Machine-learning estimates for possibly hypothetical materials (not calculations):

- Mg5Si3 (P4/ncc), (100)-oriented surface: an ML model of the study of adsorption in HSE06+D4 (starting from r2SCAN+rVV10's structures) CO adsorption energy (HSE06+D4) -0.86 eV
- BaSc2F8 (P4/mmm): ML-r2SCAN hole effective mass 4.0 m0
- Ca5AgPSe4I5 (P4/n): ML-r2SCAN bulk modulus K 25.2 GPa
- LaScMgZn (P4mm): ML-r2SCAN shear modulus μ 26.1 GPa
- amorphous Si58Al42 oxynitride with 36% N: an ML model of a learned potential density (d) 2.77 g cm⁻³
- Ta2SbH3O9 (Fd-3m): ML-r2SCAN hole effective mass 2.74 m0
- TaNbZr4 (P6/mmm): ML-PBEsol bulk modulus K 124 GPa
- NdVO4 (P4/mmm), at a temperature of 300 K: ML-r2SCAN isotopically pure κph 8.8 W/(m·K)
- a-Fe63B27Ni10: ML-r2SCAN (remark: a learned potential made the glass) formation energy per atom (E_form) -0.02 eV per atom
- Bi3SbSe3 (P2_1/m), neutral v(Se), Se-rich limit: ML-r2SCAN formation energy 1.50 eV
- amorphous Sb38Sn28Mg24Zn10 oxide: ML-r2SCAN+rVV10 (remark: a learned potential made the glass) mass per unit volume 5.72 g cm⁻³
- Zr4IrPd (I422), (332) surface: ML-r2SCAN vacuum work function 3.82 eV